Estimates, from a fitted model

Table. ML-estimated linear thermal expansion coefficient [10⁻⁶/K].
TiZrF6Cl0.5 | 2.8
NiO2 | 9.4
Al2Ni0.98Mg0.02O4 [Fd-3m] | 7.3
Sr6GaNi2P7O27 | 12.4
Li2InC | 19.6
Ba3Sb2 | 17.7
CsNb4PO9 | 8.8
CaIn4Te7 (calcium indium telluride) | 12.8